Surrogate-model predictions for possibly hypothetical materials (not calculations)

hafnium palladium nitride (Hf4PdN2) (Cmcm) | ML-r2SCAN | maximum plasma energy ħω_p: 4.55 eV
Ca-Be compound CaBe (Cmcm) | ML-r2SCAN | energy of the lowest-lying plasmon: 8.8 eV
La-Fe-Al compound LaFe4Al (Cmmm) | ML-r2SCAN | maximum plasma energy ħω_p: 3.31 eV
HgZn2Te3 (Amm2) | ML-r²SCAN+rVV10 and r²SCAN | highest longitudinal-optic (LO) polar mode frequency: 198 cm^-1
Ir2P(111)/Ca2SnO4(101) junction | ML-r²SCAN+rVV10 | interface dipole Δ: 1.48 eV
Y2TeS5 (P1) | ML-GW (G0W0@r²SCAN) | estimated minimum direct band gap with spin-orbit coupling: 2.28 eV
AgVCdCo (P4mm) | ML-r2SCAN | ε″ (interband, 5 eV): 6.03
rubidium lithium vanadium bromide (Rb2LiVBr6) (C2/m) | ML-r²SCAN+U+rVV10 shifted to the HSE06 gap | long-wavelength limit of the optical refractive index n_∞: 1.85
Ba-Eu-Bi compound BaEuBi2 (P4/mmm) | ML-r²SCAN+rVV10 | volume-normalised absorption cross-section of a small spherical particle in water over 700–1350 nm: 7.00 μm²/μm³
Y3O4Cl (Cmcm), Cl monovacancy (V_Cl) | ML-r²SCAN with HSE06 band edges (remark: further charges may be stable) | trap depth E_c − E_t (1+/0): 1.62 eV
Ba6CaNi2Mo3Se18 (P-3m1) | ML-r²SCAN+U | maximum on-site magnetic moment: 1.44 μ_B
P63/mmc V2GaC(10-10) on Fd-3m Si(111) | ML-r²SCAN+rVV10 | d_min (film–substrate): 2.18 Å
magnesium manganese zinc telluride (Mg3MnZn16Te20) (P-1) | ML-r²SCAN and PBEsol+U | I_IR of the strongest band: 707 km/mol
In2Co15Ge3Au4 (Immm) | ML-r2SCAN | ε″ (interband, 2 eV): 19.7
strontium osmium hydride (SrOsH) (P63/mmc) | ML-r2SCAN | V/N: 18.0 Å³/atom
Ca-La-Cu compound Ca3LaCu24 (Cmmm) | ML-r2SCAN | unscreened Drude plasma energy: 4.73 eV